# Values estimated by a neural network (not calculations)

| formula | symmetry | theory | result |
|---|---|---|---|
| NiAg4Ir3 | #12 | ML-r²SCAN | interband contribution to ε2 at 1.25 eV 42.8 |
| Hf2Fe5GaB2 | #127 | ML-r²SCAN | DOS at EF with SOC 0.605 per eV per atom |